Machine-learning estimates for known or invented materials (not first-principles results):

Within ML-r²SCAN, Rb₄U₃SnO₁₂ [Im3̄m] is found to have a static dielectric constant of 20.8.
Within ML-r2SCAN+rVV10, bilayer Ca2N (remark: this method failed a lab check) is found to have a work of separation of 0.504 J/m².
Within ML-r2SCAN+rVV10, amorphous Al₂₀.₂Si₁₇.₂O₅₈.₂N₄.₄ (remark: a learned potential made the glass) is found to have a Young's modulus of 113 GPa.
A (110) slab of Ti₂FeIn [P4/mmm] was studied in ML-r2SCAN+rVV10, where its work function equals 4.37 eV.
Within ML-r²SCAN, Cu₂RaSiO₄ [Pmn2₁] is found to have a mean lattice thermal conductivity with one isotope of each element at 300 K by the Boltzmann equation in r2SCAN of 1.27 W/(m K).
the a-HfO₂/Tc₃Ta interface was studied in ML-r²SCAN (remark: a learned potential made the glass), where its unrelaxed work of separation equals 2.79 J/m².
Ca₃Ni₂Cr(Sb₂O₇)₃ [P1̄] was studied in ML-r2SCAN+U, where its shear modulus equals 57 GPa.
A (100) slab of Ca₅LaSc₄Si₁₁ [P2₁] was studied in ML-r²SCAN, where its surface energy equals 0.92 J/m2.
NbSiS [Pm] was studied in ML-r2SCAN+rVV10, where its predicted band gap equals 0.00 eV.
Within ML-r²SCAN, a (001) slab of HoMnSi [Pnma] is found to have a work function of 3.09 eV.
Si0.15625Ge0.84375/Si0.71875Ge0.28125 on Si(001) was studied in ML-HSE06 + spin-orbit coupling (remark: this method failed a lab check), where its electron barrier from the first layer into the second equals -0.23 eV.
Ca5Au2 on CdSe(10-10) was studied in ML-r2SCAN with HSE06 band edges (remark: this method failed a lab check), where its electron barrier equals -0.48 eV.